Approximate values from a learned model

When Ti5TaP2 (space group P-4m2) is calculated with ML-r2SCAN, the formation energy is -0.8 eV/atom.

When 1L SnSe/Al (111) is calculated with ML-r2SCAN+rVV10 with HSE06 band edges (remark: this method failed a lab check), the electron barrier is 0.6 eV.

We ran ML-HSE06+SOC on the GaAs0.4375P0.375Sb0.1875/Ga0.3125In0.6875As heterojunction, pseudomorphic on ZnSe(110) (remark: this method failed a lab check) and found that its electron barrier from the first layer into the second is -0.6 eV.

When SrYAgTe2S (space group No. 63) is calculated with ML-r2SCAN+rVV10, the electron effective mass is 0.6 m_e.

When rhombohedral Bi3Se4 (0001) grown on tetragonal CuAlS2 (101) is calculated with ML-r2SCAN+rVV10 (remark: this method failed a lab check), the work of separation is 0.4 J/m².

When Sr2ScInCu10Ag10 (space group C2) is calculated with ML-r2SCAN, the formation energy is -0.1 eV/atom.

We ran ML-r2SCAN with HSE06 band edges on a missing Sc atom (v(Sc)) in LaScSi9SeO19 (space group No. 11) (in the growth that favours it most) (remark: further charges may be stable) and found that its formation energy with Fermi level in mid gap is 1.0 eV.

We ran ML-r2SCAN with HSE06's shift on amorphous Al47Ta29Hf24 oxide (remark: a learned potential made the glass; this method failed a lab check) and found that its predicted Tauc gap is 5.0 eV.

We ran ML-r2SCAN on Ba2BiN2 (space group No. 123) and found that its shear modulus is 16 GPa.

When Ba diffusing interstitially in BaHfWO6 (space group No. 163) (ion charge: 2, path: the easiest) is calculated with ML-r2SCAN on a learned potential's paths, the migration barrier is 0.7 eV.

We ran ML-r2SCAN+rVV10 on silicon calcium yttrium oxynitride glass (Ca/(Si+Ca+Y) = 0.16, Y/(Si+Ca+Y) = 0.04, N/(N+O) = 0.59) (remark: a learned potential made the glass) and found that its formation energy is -1.9 eV/atom.

We ran an ML model of the study of a defect (r2SCAN, against HSE06's band edges) on Zn incorporated on the Bi sublattice (Zn(Bi)) in Bi2O2Te (bismuth oxytelluride) (space group No. 139) (remark: further charges may be stable) and found that its defect's formation energy in mid-gap, under the growth that favours it is 1.2 eV.

We ran ML-r2SCAN on La10Co10B10Br6N9O5 (space group No. 123) and found that its plasma frequency is 1.9 eV.

We ran ML-HSE06+SOC on the Al0.4375In0.5625As/In0.5625Ga0.4375As0.625Sb0.375 heterojunction, pseudomorphic on GaSb(001) (remark: this method failed a lab check) and found that its electron barrier from the first layer into the second is -0.3 eV.

When Sr6Ca2Mg2CrNiO18 (space group No. 2) is calculated with ML-r2SCAN+U (remark: without LO-TO splitting), the highest zone-center phonon is 797 cm-1.

We ran ML-HSE06+SOC on the Ga0.5Al0.5P/Ga0.75In0.25P heterojunction, pseudomorphic on GaAs(001) (remark: this method failed a lab check) and found that its electron barrier from the first layer into the second is 0.3 eV.

We ran ML-r2SCAN on Y3Pd12Bi (space group No. 123) and found that its plasma frequency is 3.1 eV.

When Cu2Ge (space group P63/mmc) is calculated with ML-r2SCAN, the predicted band gap is 0.0 eV.

We ran ML-HSE06 on BaBiVO5 (space group No. 2) and found that its electronic permittivity is 3.8.

We ran ML-r2SCAN+rVV10 with HSE06 band edges on Cu3Au(111) on LiCl(001) (rock salt structure) and found that its electron barrier is 4.2 eV.

We ran an ML model of a dielectric-dependent hybrid+SOC on Sr0.5Pb0.5HfO3/LaSc0.5Lu0.5O3 on BaSn0.5Ti0.5O3(001) (remark: this method failed a lab check) and found that its electron barrier from the first layer into the second is 1.8 eV.

We ran ML-r2SCAN on Li6Ca10Cu2Bi3Au13 (space group Pmm2) and found that its bulk modulus is 54 GPa.

When Br incorporated on the Se sublattice (Br(Se)) in ordered CdSe0.5S0.5 (space group No. 115) is calculated with ML-HSE06 (remark: further charges may be stable), the transition level above valence band (+1/0) is 1.7 eV.

We ran ML-r2SCAN+rVV10 on BaAlCu (space group No. 11) and found that its formation energy is -0.2 eV/atom.